Approximate values from a learned model for possibly hypothetical materials

1. Ru4Ni5 (I4/mmm): ML-r²SCAN cohesive energy 5.21 eV/atom